At the ML-r²SCAN level, Na4Fe3Ge4B2Ru (Pm) shows an ε_2^inter(1.5 eV) of 15.

According to ML-r²SCAN, Mg2Cu4Sn (Immm) has an ε_2^inter(2 eV) of 18.